Machine-learning estimates for possibly hypothetical materials.

When Sr diffusion via vacancies in Sr2Ti6O13 (space group C2/m) (ion charge: 2, path: the easiest) is calculated with ML-r2SCAN+U on a learned potential's paths, the diffusion barrier is 2.60 eV.

We ran ML-HSE06 hybrid DFT on Bi2Te3 (space group R-3m) and found that its predicted bandgap energy is 0.78 eV.

When Ti3As10O16 (space group R-3m) is calculated with ML-r2SCAN+U, the shear modulus G is 21.5 GPa.

When Ga11Sb13Te63Se13 glass is calculated with an ML model of a learned potential, the specific mass is 5.62 g/cm3.

We ran ML-r2SCAN+rVV10 on dilute-limit As incorporation in Sb (space group R-3m) and found that its solution energy E_sol (elemental solute reference) is 0.11 eV.

We ran ML-HSE06 hybrid DFT on ScLiS2 (space group R-3m) and found that its predicted bandgap energy is 2.46 eV.

When the hexagonal Pm (0001)/tetragonal Ca3BN3 (110) interface is calculated with ML-r2SCAN+rVV10 (remark: this method failed a lab check), the W_sep is 1.42 J m⁻².

We ran ML-r2SCAN meta-GGA on BaCaLiRh2 (space group I-4m2) and found that its shear modulus G is 17.9 GPa.

When amorphous Sb21Ge6Se73 is calculated with ML-r2SCAN+rVV10 (remark: a learned potential made the glass), the Young's modulus of elasticity is 17.0 GPa.

When Si-site Nb in MgSiP2 (space group Pna21) is calculated with ML-HSE06 hybrid DFT (remark: further charges may be stable), the (0/1+) charge transition level above the VBM is 0.96 eV.

When the (130) facet of FeCuSi2SnRh6 (space group Imm2) is calculated with ML-RPBE, the ΔE_H (RPBE) is -0.51 eV.

We ran ML-r2SCAN and r2SCAN+rVV10 on HgCaO2 (space group P3m1) and found that its ε(0) is 8.9.